| Formula | Symmetry | Case | Functional | Remark | Result |
|---|---|---|---|---|---|
| P-1 Ca2V2O7(101)/I4/mcm TiSb2(112) | - | - | ML-r2SCAN+rVV10 | this method failed a lab check | work of separation 0.88 J/m2 |
| orthorhombic BaCo2GeO6 | Cmcm, #63 | Va_O migration, ion charge: -2, path: the easiest | ML-r2SCAN+U on a learned potential's paths | - | diffusion barrier 1.22 eV |
| monoclinic Na6NpTi2Ni9O21 | Pm, #6 | - | ML-r2SCAN+U and HSE06 | - | optical dielectric constant 5.35 |
| Sr3MnO5 | Immm | - | ML-r2SCAN+U | - | hole effective mass 2.03 mₑ |
| CaMg4In5 | I4/mmm | (103) surface | ML-r²SCAN | - | E_vac − EF 3.69 eV |
| monolayer TiS3 on Y(10-10) | - | - | ML-r2SCAN+rVV10 | - | work per unit area to rigidly separate the interface 6.31 J/m2 |
| spinel Ti3N4 | - | - | ML-r²SCAN | - | effective mass of electrons 0.38 mₑ |
| triclinic SrLi2PuF8 | P-1, #2 | - | ML-r2SCAN+rVV10 | - | estimated Eg 1.52 eV |
| monoclinic Mn3SiS2Cl6 | P21, #4 | - | ML-HSE06 | - | optical dielectric constant 3.53 |
| Fm-3m Au(111)/Pnma SrCO3(101) contact | - | - | ML-r2SCAN+rVV10 with HSE06 band edges | this method failed a lab check | n-type barrier height 3.93 eV |
| amorphous Si60As3Se37 | - | - | ML-r2SCAN+rVV10 | a learned potential made the glass | tensile modulus 44.9 GPa |
| tetragonal Ti9V3Mo4W8 | P-4, #81 | - | ML-r²SCAN | - | G 57 GPa |
| amorphous 58.1GeO2–30.2WO3–11.7Nb2O5 (mol%) | - | - | ML-r²SCAN | a learned potential made the glass | εs 8.5 |
| amorphous Pt72Pb18P10 | - | - | ML-r²SCAN | a learned potential made the glass | E_form -0.24 eV/atom |
| rhombohedral ZnHgTe2 | R3m, #160 | (11-20) surface plane, from the bulk band edges | ML-r2SCAN+rVV10 | - | VBM depth below vacuum 5.11 eV |
| orthorhombic Nd2Sc | Pnma, #62 | - | ML-r²SCAN | - | ΔHf 0.07 eV/atom |
| IrNiCuGe2 | P3m1 | (01-12) surface | ML-r²SCAN | - | surface energy σ 1.30 J/m2 |
| rhombohedral YZrTi2SbSe | R-3m, #166 | (02-21) surface plane | ML-RPBE | - | ΔE_CO* (RPBE) -2.57 eV |
| Ti3VN3 | Cmcm | (001) surface | ML-r²SCAN | - | surface energy σ 1.70 J/m2 |
| cubic Fe9Rh7 | Pm-3m, #221 | - | ML-r²SCAN | - | plasma energy 5.22 eV |
| NiGa3Ge3 | Cmmm | - | ML-r²SCAN | - | ΔHf 0.03 eV/atom |
| hexagonal NbVGaTe6 | P-62m, #189 | - | ML-r2SCAN+rVV10 | - | estimated Eg 0.00 eV |
| Te13H17O2F | P1 | - | ML-r2SCAN+rVV10 | - | effective mass of electrons 0.75 mₑ |
| Ti5AlGe3 | P63mc | - | ML-r²SCAN | - | estimated Eg 0.00 eV |